Machine-learning estimates, not calculations

estimated r2SCAN+rVV10 gives Pnma IrGe(011) on Pm-3m SmRh(100) an ideal work of separation of 3.54 J m-2.